Compound & Functional & Remark & Work of separation per unit area [J/m2] \\
\hline
R-3 CaSnF6(01-12)/Pnma GdScO3(100) & ML-r2SCAN+rVV10 & this method failed a lab check & 1.4 \\
Fd-3m PrPt2(100)/I-42d CuAlS2(101) & ML-r2SCAN+rVV10 & this method failed a lab check & 1.9 \\
Fm-3m NaCl(100)/P2_1/c LaTaO4(001) & ML-r2SCAN+rVV10 & this method failed a lab check & 0.6 \\
Pm-3n V3Ge(100)/I4/mmm Ba2ZrO4(001) & ML-r2SCAN+rVV10 & this method failed a lab check & 1.5 \\
Fm-3m TiC(100) on P63/mmc Tb(0001) & ML-r2SCAN+rVV10 & this method failed a lab check & 2.9 \\
R-3m BaGeF6(11-20) on P42/nmc ZrO2(001) & ML-r2SCAN+rVV10 & this method failed a lab check & 0.7 \\
Pm-3m PaIr3(100)/Pnma LaAsTe(101) & ML-r2SCAN+rVV10 & this method failed a lab check & 2.6 \\
I4/mmm MoSi2(001)/F-43m GaAs(110) & ML-r2SCAN+rVV10 & this method failed a lab check & 1.4 \\
P6_3/mmc WS2(0001)/P-3m1 La2O2Se(01-11) & ML-r2SCAN+rVV10 & this method failed a lab check & 0.4 \\
F-43m ScPtSb(100) on Fm-3m NiO(100) & ML-r2SCAN+rVV10 & this method failed a lab check & 1.2 \\
P6/mmm BaAg5(0001)/Fm-3m NdSe(100) & ML-r2SCAN+rVV10 & this method failed a lab check & 1.2 \\
I4/mcm BaTe2(101)/Pna2_1 MgSiN2(100), lattice match 2 & ML-r2SCAN+rVV10 & this method failed a lab check & 1.0 \\
P2/c InNbO4(010)/P2_1/m Zn3Mo2O9(10-2) & ML-r2SCAN+rVV10 & this method failed a lab check & 1.0 \\
I4/m Ga2Te5(101)/P6_3/mmc InSe(0001) & ML-r2SCAN+rVV10 & this method failed a lab check & 0.2 \\
R-3c Zr3O(0001)/Fm-3m Cs2ZrCl6(111) & ML-r2SCAN+rVV10 & this method failed a lab check & 0.8 \\
Fm-3m Ir(111)/R-3c RhF3(01-12) & ML-r2SCAN+rVV10 & this method failed a lab check & 1.6 \\